These calculated values have been blurred a little, so none is exact.

With the approximate DFT-r2SCAN functional, the E(Si site, 3rd atomic layer of Si) − E(main interface site) for substitutional Tl on Ge or Si sites at the Ge/Si(001) interface (1.69×10¹⁴ atoms/cm²) works out to 0.35 eV.
In approximate DFT-HSE06, the relative energy when substituting for Ga in the first GaN atomic layer (main interface site = 0) associated with Zn_Al or Zn_Ga at the Al₀.₂₅Ga₀.₇₅N/GaN(0001) interface (2.85×10¹⁴ atoms/cm²) is about -0.03 eV.
The approximate DFT-HSE06 functional places the energy on the substitutional site in the first atomic layer of Ge relative to the main interface site for Ga in place of Ge or Si at the interface of Ge on Si(111) (1.95×10¹⁴ per cm²) at 0.1 eV.
The approximate DFT-r2SCAN number for the substitutional impurity energy in the second atomic plane of germanium, referenced to the principal interface site of substitutional Al on Ge or Si sites at the Ge/Si(110) interface (1.59×10¹⁴ atoms/cm²) is about -0.06 eV.
For a system consisting of Sn in place of Ge or Si at the interface of Ge on Si(111) (1.95×10¹⁴ per cm²), the approximate DFT-HSE06 energy on the substitutional site in the interior of Si relative to the main interface site is 0.1 eV.
